Estimates for ideal, clean interfaces

According to ML-predicted r2SCAN+rVV10, strontium molybdate (101) covered by RbTmO2 (10-11) has a work of separation per unit area of 0.71 J m-2.
According to ML-predicted r2SCAN+rVV10, Pnma Ir2Si(001) on Fm-3m Co2FeSi(111) has a work of separation per unit area of 4.29 J m-2.
At the ML-predicted r2SCAN+rVV10 level, Nb3Te4 (10-10) covered by holmium (10-10) shows a work of separation per unit area of 2.35 J m-2.
According to ML-predicted r2SCAN+rVV10, the rock salt-structured hafnium carbide (001)–sodium (110) interface (remark: this method has passed no lab check, and failed one on pairs that react) has an interface separation energy of 1.07 J m-2.
According to ML-predicted r2SCAN+rVV10, scandium fluoride (110) covered by indium monosulfide (100) has a work of separation per unit area of 0.44 J m-2.
At the ML-predicted r2SCAN+rVV10 level, the WSi-terminated W5Si3-structured pentatungsten trisilicide (110)–silver (001) interface (remark: this method has passed no lab check, and failed one on pairs that react) shows an interface separation energy of 2.77 J m-2.
At the ML-predicted r2SCAN+rVV10 level, P-3m1 Ni2In3(01-11) on Im-3m K(111) shows a work of separation per unit area of 0.96 J m-2.
According to ML-predicted r2SCAN+rVV10, distrontium silicide (001) covered by titanium (10-10) (remark: this method failed a lab check: work of separation) has a work of separation per unit area of 1.81 J m-2.